Rough figures, taken from calculations and perturbed at random

| crystal | space group | case | method | binding energy (attraction positive) for As_Si(+1) + C_i(-2) → As_Si–C_i(-1) [eV] |
|---|---|---|---|---|
| 4H-SiC | P63mc | C interstitial as a nearest neighbour of substitutional As on the Si site | approximate HSE06 | 1.24 |